Calculated results with some random noise added

compound & symmetry & system & functional & remark & result \\
\hline
monoclinic hafnium oxide & P2$_{1}$/c, #14 & strontium–calcium defect pair (Sr$_\text{Hf}$–Ca$_\text{Hf}$) & approximate HSE06 hybrid DFT & the host may rearrange around Ca_Hf–Sr_Hf(0); the host may rearrange around Ca_Hf–Sr_Hf(-1) & E(0/-) - E$_{VBM}$ 1.12 eV \\
ZB indium phosphide & - & vacancy–carbon defect pair (v$_\text{P}$–C$_\text{P}$) & approximate HSE06 hybrid DFT & - & E(2+/0) - E$_{VBM}$ 0.19 eV \\
monoclinic ZrO2 & P21/c & Sr on Zr's site next to interstitial H & approximate HSE06 hybrid DFT & the host may rearrange around Sr_Zr–H_i(+2); a lower state of Sr_Zr–H_i(+2) may be missing; the host may rearrange around Sr_Zr–H_i(+1) & E(2+/+) - E$_{VBM}$ 0.7 eV \\
h-BN & P63/mmc & Mg on B's site next to a vacancy of N & approximate HSE06 hybrid DFT & - & E(-/2-) - E$_{VBM}$ 5.38 eV \\
zinc blende aluminum arsenide & F$\bar{4}$3m, #216 & silicon–silicon defect pair (Si$_\text{Al}$–Si$_\text{Al}$) & approximate HSE06 hybrid DFT & - & E(2+/0) - E$_{VBM}$ 2.01 eV \\
alpha-alumina & - & hydrogen–titanium defect pair (H$_\text{i}$–Ti$_\text{Al}$) & approximate HSE06 hybrid DFT & - & E(+/0) - E$_{VBM}$ 4.5 eV \\
zinc blende Si$_{0.5}$Ge$_{0.5}$ & - & vacancy–vacancy defect pair (v$_\text{Ge}$–v$_\text{Ge}$), an ordered alloy & approximate HSE06 hybrid DFT & v_Ge–v_Ge(-1) can rearrange into a lower defect; v_Ge–v_Ge(-2) can rearrange into a lower defect; a lower state of v_Ge–v_Ge(-2) may be missing & E(-/2-) - E$_{VBM}$ 0.42 eV \\
wurtzite AlN & P63mc & Ca on Al's site next to O on N's site & approximate HSE06 hybrid DFT & at or just beyond a band edge in HSE06 & E(0/2-) - E$_{VBM}$ 5.66 eV \\